At the ML-r2SCAN level, diamond(110) with a MnSi overlayer shows an interfacial energy γ of 4.5 J m-2.

At the ML-r2SCAN with HSE06 band edges level, a F dopant on an O site in lutetia (Pccn) (optimal growth conditions for forming the defect) (remark: further charges may be stable) shows a formation energy with the Fermi level at midgap of -1.4 eV.

At the ML-r2SCAN+D3 level, chromium difluoride (P4₂/mnm) shows a G of 22 GPa.

According to ML-r2SCAN+rVV10 with HSE06 band edges, Rh(111) bonded to SrHfO₃(001) has an n-type SBH of 2.5 eV.

According to ML-r2SCAN+rVV10, BaCaGaTe₃(311) (Aem2) (from the bulk band edges) has an E_vac − E_VBM of 4.5 eV.

According to ML-r2SCAN, La₂Y₁₀B₁₃C(213̄1) (R3̄) has a surface energy σ of 1.2 J m-2.

According to ML-r2SCAN, Ra₂BaIrO₆ (Fm3̄m) has an estimated bandgap energy of 0.7 eV.

At the ML-r2SCAN+rVV10 level, HfThSi₂PdSe₈ (C2/c) (calculated at 300 K) shows a lattice thermal conductivity without isotope scattering of 1.0 W/m·K.